Values estimated by a neural network for known or invented materials (not calculations):

ScNbMoO7 in P-3
functional: ML-r2SCAN+rVV10
predicted energy gap: 3.08 eV

SrPdO3 in P1
functional: ML-r2SCAN+U
predicted energy gap: 0.95 eV